InMgZr4 [No. 65] was studied in ML-DFT-r2SCAN, where its ε_2^inter(5 eV) equals 6.9.
Within ML-DFT-r2SCAN, Ga3Sc5 [No. 193] is found to have an ε_2^inter(5 eV) of 10.
AsCrPt [No. 38] was studied in ML-DFT-r2SCAN, where its ε_2^inter(5 eV) equals 10.
NbCuGa2 [P4/nmm] was studied in ML-DFT-r2SCAN, where its ε_2^inter(5 eV) equals 14.
CoCuTiZr [No. 216] was studied in ML-DFT-r2SCAN, where its ε_2^inter(5 eV) equals 10.
Within ML-DFT-r2SCAN, Al8Ni4Sc3TaZn3 [No. 59] is found to have an ε_2^inter(5 eV) of 10.
GeLa2NPt [No. 11] was studied in ML-DFT-r2SCAN, where its ε_2^inter(5 eV) equals 8.0.
BaN16Sr7 [No. 139] was studied in ML-DFT-r2SCAN, where its ε_2^inter(5 eV) equals 1.6.